# ML estimates for possibly hypothetical materials (not first-principles results)

Calculations on CsZnB3O6 in P-1 with ML-HSE06 yield an ion-clamped dielectric constant of 2.5. Calculations on the zinc rhodium oxide (111)/silicon(100) interface, fit 2 with ML-r2SCAN+rVV10 (remark: this method failed a lab check) yield an ideal work of separation of 3.3 J/m^2. With ML-r2SCAN+U+rVV10, we obtain for CuMgTe<sub>2</sub>W<sub>2</sub>O<sub>10</sub> in P-1 a B<sub>0</sub> of 62 GPa. Calculations on BePt2Mn in R-3m with ML-HSE06 yield an estimated energy band gap of 0.0 eV.